Estimated by a model fitted to DFT

[ML-predicted r2SCAN+rVV10] ruthenium (101̄1) [P6₃/mmc] on top of scandium trialuminide (100) [Pm3̄m]: ideal work of separation (W_sep) = 4.47 J/m^2